Surrogate-model predictions

We ran ML-r2SCAN+rVV10 on orthorhombic SrNbO₃(100)/cubic Cu₃TaSe₄(110) (remark: this method failed a lab check: work of separation) and found that its work per unit area to separate the interface into two free surfaces is 1.51 J m⁻².